Estimates, from a fitted model

ML-estimated lattice constant a [Å]:
BaAl<sub>9</sub>Ir [P6<sub>3</sub>/mmc]: 8.74
TiFe1.88Ru0.12 [P63/mmc]: 4.817
Ni3Mo3C [Fd-3m]: 11.02
TiHBr [R-3m]: 3.442
Cs2SnBr5.56Cl0.44 [Fm-3m]: 11.08
Cd(MgAs)<sub>2</sub> [P-3m1]: 4.228
Ni4As12Se [Im-3]: 7.98
Er<sub>3</sub>GaMnS<sub>7</sub> [P6<sub>3</sub>]: 9.61
GdSc<sub>3</sub>B<sub>4</sub>Te<sub>12</sub> [R32]: 10.57
Li<sub>1.884</sub>Co<sub>0.0269</sub>Hg<sub>0.0115</sub>O [Fm-3m]: 5.751
Fe<sub>5</sub>Si<sub>2.94</sub>Ge<sub>0.06</sub> [P6<sub>3</sub>/mcm]: 6.95
ScNi<sub>2</sub>Ge<sub>2</sub> [I4/mmm]: 3.882
Mg(ClO)<sub>2</sub> [P-3m1]: 4.647
Ba<sub>0.95</sub>Mg<sub>0.05</sub>Te [Fm-3m]: 7.59
Ag2CS2 [R-3m]: 6.61
NiMnTeO<sub>6</sub> [P312]: 4.892
Sr<sub>2</sub>Ti<sub>2</sub>As<sub>2</sub>Cl<sub>2</sub>O [I4/mmm]: 4.142
Fe<sub>2</sub>NiSe<sub>2</sub> [Im-3m]: 4.088
BaKIr<sub>4</sub>Sb<sub>4</sub> [P4/mmm]: 4.614
Mo<sub>3</sub>Cu [Pm-3n]: 4.713
Zn<sub>0.08</sub>Cu<sub>0.92</sub>CrFeO<sub>4</sub> [Fd-3m]: 8.10
CaRu<sub>4</sub>Ge<sub>12</sub> [Im-3]: 7.90
S<sub>2</sub>O<sub>3</sub> [P-3m1]: 6.59
MgCuF4 [I4/mcm]: 5.579
Sr2NiN2 [I4/mmm]: 3.825
LiCaVO<sub>4</sub> [P31c]: 6.83
LaH<sub>0.92</sub>Ho<sub>1.92</sub>Tm<sub>0.08</sub> [P6<sub>3</sub>/mmc]: 4.405
Sr<sub>0.3</sub>Eu<sub>1.7</sub>F<sub>6</sub>Mg [Fm-3m]: 6.49
CeBAl [P-62m]: 4.565
K<sub>2</sub>RbCoF<sub>6</sub> [R-3m]: 7.62
Ca<sub>0.2</sub>Sr<sub>0.8</sub>MoO<sub>4</sub> [I4<sub>1</sub>/a]: 5.402
Eu<sub>0.1</sub>Y<sub>0.9</sub>Hg<sub>3</sub> [Pm-3m]: 6.80